Rough figures, taken from calculations and perturbed at random.

Q: What is the approximate r²SCAN+rVV10 with HSE06 band edges valence band lineup (PtSeTe measured from PbO) for PbO on PtSeTe (remark: this method failed a lab check: barrier for holes)? A: 0.3 eV.
Estimated valence band lineup (BiITe measured from Mo₀.₅W₀.₅Se₂) for a vertical Mo₀.₅W₀.₅Se₂/BiITe heterostructure of monolayers (remark: this method failed a lab check: barrier for holes) (approximate r²SCAN+rVV10 with HSE06 band edges): about -0.64 eV.
The valence band lineup (HfNCl measured from Mo₀.₇₅W₀.₂₅Se₂) for a vertical Mo₀.₇₅W₀.₂₅Se₂/HfNCl heterostructure of monolayers (remark: this method failed a lab check: barrier for holes), according to approximate r²SCAN+rVV10 with HSE06 band edges, is about -2.11 eV.
The valence band lineup (InSe measured from ZnPS₃) obtained with approximate r²SCAN+rVV10 with HSE06 band edges for a vertical ZnPS₃/InSe heterostructure of monolayers (remark: this method failed a lab check: barrier for holes) is -0.10 eV.
Approximate r²SCAN+rVV10 with HSE06 band edges | a vertical CaFI/GaS heterostructure of monolayers (remark: this method failed a lab check: barrier for holes) | valence band lineup (GaS measured from CaFI) | -0.09 eV
The approximate r²SCAN+rVV10 with HSE06 band edges valence band lineup (BiTeCl measured from BiTeI) for BiTeI on BiTeCl (remark: this method failed a lab check: barrier for holes) is -0.9 eV.
For reference, the approximate r²SCAN+rVV10 with HSE06 band edges valence band lineup (TiNBr measured from WSi₂N₄) for a vertical WSi₂N₄/TiNBr heterostructure of monolayers (remark: unreliable, as it has next to no gap; this method failed a lab check: barrier for holes) is about -1.0 eV.
Turning to a vertical GaTe/HfSSe heterostructure of monolayers (remark: this method failed a lab check: barrier for holes), the approximate r²SCAN+rVV10 with HSE06 band edges valence band lineup (HfSSe measured from GaTe) amounts to about -0.70 eV.
Approximate r²SCAN+rVV10 with HSE06 band edges puts the valence band lineup (MoS₂ measured from HfNCl) for a vertical HfNCl/MoS₂ heterostructure of monolayers (remark: this method failed a lab check: barrier for holes) at 1.05 eV.
The approximate r²SCAN+rVV10 with HSE06 band edges prediction for the valence band lineup (PtSeTe measured from phosphorene) of a vertical phosphorene/PtSeTe heterostructure of monolayers (remark: this method failed a lab check: barrier for holes) is about 0.37 eV.
When a vertical BN/CaI₂ heterostructure of monolayers (remark: this method failed a lab check: barrier for holes) is treated with approximate r²SCAN+rVV10 with HSE06 band edges, the valence band lineup (CaI₂ measured from BN) is -0.47 eV.
